According to ML-HSE06 + spin-orbit coupling, In0.1875Al0.125Ga0.6875As0.1875P0.8125/InAs on a (001) GaAs substrate (remark: this method failed a lab check) has a valence-band edge of the first layer above that of the second layer of -0.69 eV.
According to ML-HSE06 + spin-orbit coupling, Si0.09375Ge0.90625/Si0.90625Sn0.09375 on Si0.5Ge0.5(001) (remark: this method failed a lab check) has a valence-band edge of the first layer above that of the second layer of 0.56 eV.
According to ML-HSE06 + spin-orbit coupling, InAsP (93.75% P)/AlAsP (12.5% P) on a (001) GaAs substrate (remark: this method failed a lab check) has a valence-band edge of the first layer above that of the second layer of 0.35 eV.
According to ML-HSE06 + spin-orbit coupling, AlAsSb (81.25% Sb)/In0.4375Al0.5Ga0.0625Sb on a (110) InAs substrate (remark: this method failed a lab check) has a valence-band edge of the first layer above that of the second layer of -0.50 eV.
According to ML-HSE06 + spin-orbit coupling, InAlAs (43.75% In)/InAs on a (001) GaSb substrate (remark: this method failed a lab check) has a valence-band edge of the first layer above that of the second layer of -0.10 eV.
At the ML-HSE06 + spin-orbit coupling level, InAsP (81.25% P)/ZnCdSe (50% Zn) on a (001) In0.75Al0.25As substrate (remark: this method failed a lab check) shows a valence-band edge of the first layer above that of the second layer of 0.45 eV.
According to ML-HSE06 + spin-orbit coupling, In0.125Al0.1875Ga0.6875As/GaAsP (68.75% P) on a (001) GaP substrate (remark: this method failed a lab check) has a valence-band edge of the first layer above that of the second layer of 0.41 eV.
According to ML-HSE06 + spin-orbit coupling, AlSb/In0.125Al0.875Sb on InAs(001) (remark: this method failed a lab check) has a valence-band edge of the first layer above that of the second layer of -0.10 eV.
According to ML-HSE06 + spin-orbit coupling, InPSb (12.5% Sb)/InAlAs (43.75% In) on a (001) InP substrate (remark: this method failed a lab check) has a valence-band edge of the first layer above that of the second layer of 0.20 eV.
At the ML-HSE06 + spin-orbit coupling level, In0.0625Al0.875Ga0.0625N/In0.0625Al0.9375N on ZnO(0001) (remark: this method failed a lab check) shows a valence-band edge of the first layer above that of the second layer of 0.02 eV.
According to ML-HSE06 + spin-orbit coupling, HgO/CdZnO (18.75% Cd) on a (0001) AlN substrate (remark: this method failed a lab check) has a valence-band edge of the first layer above that of the second layer of 0.31 eV.
According to ML-HSE06 + spin-orbit coupling, InAlAs (81.25% In)/InAsP (18.75% P) on a (001) GaSb substrate (remark: this method failed a lab check) has a valence-band edge of the first layer above that of the second layer of 0.00 eV.
At the ML-HSE06 + spin-orbit coupling level, In0.3125Ga0.6875As0.375Sb0.625/InAs on a (001) GaSb substrate (remark: this method failed a lab check) shows a valence-band edge of the first layer above that of the second layer of 0.44 eV.
At the ML-HSE06 + spin-orbit coupling level, InAs/AlAs0.25Sb0.75 on GaAs(001) (remark: this method failed a lab check) shows a valence-band edge of the first layer above that of the second layer of -0.18 eV.
At the ML-HSE06 + spin-orbit coupling level, SiGe (87.5% Ge)/CdMgS (6.25% Cd) on a (001) Si0.5Ge0.5 substrate (remark: this method failed a lab check) shows a valence-band edge of the first layer above that of the second layer of 2.54 eV.
At the ML-HSE06 + spin-orbit coupling level, AlPSb (12.5% Sb)/AlAsSb (18.75% Sb) on a (001) In0.0625Ga0.9375As substrate (remark: this method failed a lab check) shows a valence-band edge of the first layer above that of the second layer of -0.33 eV.
At the ML-HSE06 + spin-orbit coupling level, In0.5625Al0.1875Ga0.25As/Si0.78125Ge0.21875 on Si0.75Ge0.25(001) (remark: this method failed a lab check) shows a valence-band edge of the first layer above that of the second layer of 0.35 eV.
At the ML-HSE06 + spin-orbit coupling level, GaAsSb (75% Sb)/AlGaP (31.25% Al) on a (001) GaAs0.1875P0.8125 substrate (remark: this method failed a lab check) shows a valence-band edge of the first layer above that of the second layer of 1.76 eV.
According to ML-HSE06 + spin-orbit coupling, InGaAs (50% In)/ZnMgSe (25% Zn) on a (001) InP substrate (remark: this method failed a lab check) has a valence-band edge of the first layer above that of the second layer of 1.55 eV.
According to ML-HSE06 + spin-orbit coupling, Cd0.0625Mg0.9375Se0.5Te0.5/InAlSb (6.25% In) on a (001) InAs substrate (remark: this method failed a lab check) has a valence-band edge of the first layer above that of the second layer of -1.49 eV.
At the ML-HSE06 + spin-orbit coupling level, In0.3125Al0.6875P/Al0.6875Ga0.3125As on In0.3125Al0.6875P(001) (remark: this method failed a lab check) shows a valence-band edge of the first layer above that of the second layer of -0.53 eV.
At the ML-HSE06 + spin-orbit coupling level, InAlSb (18.75% In)/In0.5Al0.5As0.5Sb0.5 on a (001) In0.875Al0.125As substrate (remark: this method failed a lab check) shows a valence-band edge of the first layer above that of the second layer of 0.26 eV.
According to ML-HSE06 + spin-orbit coupling, In0.5Ga0.5As0.6875Sb0.3125/Hg0.1875Zn0.8125S0.6875Se0.125Te0.1875 on a (001) InAs substrate (remark: this method failed a lab check) has a valence-band edge of the first layer above that of the second layer of 0.62 eV.
According to ML-HSE06 + spin-orbit coupling, InAsP (25% P)/AlAsSb (68.75% Sb) on a (110) InAs substrate (remark: this method failed a lab check) has a valence-band edge of the first layer above that of the second layer of -0.18 eV.